Ca2CoCuO (P4/mmm, No. 123) by ML-r2SCAN meta-GGA -> enthalpy of formation -0.99 eV atom⁻¹